1. cubic zirconium oxysulfide: ML-r2SCAN meta-GGA Fröhlich α (holes) 1.30
2. AgY3GeS7 [No. 173]: ML-r2SCAN meta-GGA Fröhlich α (holes) 1.75
3. GaCa2SbO6 [No. 14]: ML-r2SCAN meta-GGA Fröhlich α (holes) 4.6
4. SbTiS6 [No. 6]: ML-r2SCAN+rVV10 and r2SCAN Fröhlich α (holes) 0.86
5. Sc3AgP2Se2 [No. 115]: ML-r2SCAN+rVV10 and r2SCAN Fröhlich α (holes) 0.67
6. BaAtF [No. 129]: ML-r2SCAN+rVV10 and r2SCAN Fröhlich α (holes) 4.6
7. RbY5S8 [No. 82]: ML-r2SCAN meta-GGA Fröhlich α (holes) 2.22
8. MgSiN2 (magnesium silicon nitride) [No. 33]: ML-r2SCAN meta-GGA Fröhlich α (holes) 1.83
9. ordered Ba1.2Ca0.8ScInSe5 [No. 5]: ML-r2SCAN+rVV10 and r2SCAN Fröhlich α (holes) 2.21
10. LiPdS2F [No. 43]: ML-r2SCAN+rVV10 and r2SCAN Fröhlich α (holes) 0.95
11. Cd2Sb2Te5 [No. 164]: ML-r2SCAN+rVV10 and r2SCAN Fröhlich α (holes) 0.57
12. BaNb2O6 (barium metaniobate) [No. 55]: ML-r2SCAN meta-GGA Fröhlich α (holes) 4.7
13. Cd3O4 [No. 135]: ML-r2SCAN meta-GGA Fröhlich α (holes) 3.11
14. CaIn2S4 [Pnma]: ML-r2SCAN meta-GGA Fröhlich α (holes) 2.31
15. Tl2GeF6 (thallium hexafluorogermanate) [No. 136]: ML-r2SCAN meta-GGA Fröhlich α (holes) 9.6
16. ordered AlSb0.5P0.5 [No. 115]: ML-r2SCAN+rVV10 and r2SCAN Fröhlich α (holes) 0.204
17. InTlMg5S8 [No. 164]: ML-r2SCAN+rVV10 and r2SCAN Fröhlich α (holes) 2.24
18. HgNa6Te3 [No. 139]: ML-r2SCAN+rVV10 and r2SCAN Fröhlich α (holes) 3.09
19. Y2Mg2CaN4 [No. 8]: ML-r2SCAN meta-GGA Fröhlich α (holes) 1.86
20. ordered PoZr0.75Ti0.25O3 [No. 8]: ML-r2SCAN meta-GGA Fröhlich α (holes) 2.09
21. Sr2BN2Cl [No. 11]: ML-r2SCAN meta-GGA Fröhlich α (holes) 6.8
22. Li4HfSiSnO7 [No. 14]: ML-r2SCAN meta-GGA Fröhlich α (holes) 4.6
23. TlNdS2 [R-3m]: ML-r2SCAN+rVV10 and r2SCAN Fröhlich α (holes) 1.37
24. KCuC2O6 [No. 215]: ML-r2SCAN meta-GGA Fröhlich α (holes) 4.9
25. IrZnSbO6 [No. 102]: ML-r2SCAN+rVV10 and r2SCAN Fröhlich α (holes) 1.94
26. C12H13IN2O4 [P21]: ML-r2SCAN meta-GGA Fröhlich α (holes) 6.4
27. AgK2SbO4 [No. 187]: ML-r2SCAN meta-GGA Fröhlich α (holes) 5.8
28. Ba2Ge [No. 62]: ML-r2SCAN meta-GGA Fröhlich α (holes) 0.57
29. BaNaF3 [No. 221]: ML-r2SCAN meta-GGA Fröhlich α (holes) 14.4
30. RbLuYSbO6 [C2]: ML-r2SCAN meta-GGA Fröhlich α (holes) 6.6
31. ZnMn2O4 (zinc manganite) [No. 141]: ML-r2SCAN meta-GGA Fröhlich α (holes) 2.83
32. BaAs2O6 [No. 162]: ML-r2SCAN meta-GGA Fröhlich α (holes) 6.6